Crystal, Method, Remark, Young's modulus [GPa]
glassy Ge0.2Sb0.15Te0.65, ML-r²SCAN+rVV10, a learned potential made the glass, 21.9
glassy Si0.78Hf0.22O2, ML-r²SCAN+rVV10, a learned potential made the glass, 70